Machine-learning estimates, not calculations

film of Ru₇B₃(0001) on Li₃N(112̄0) by ML-predicted r2SCAN+rVV10 (remark: this method failed a lab check: work of separation) => separation work 3.3 J m-2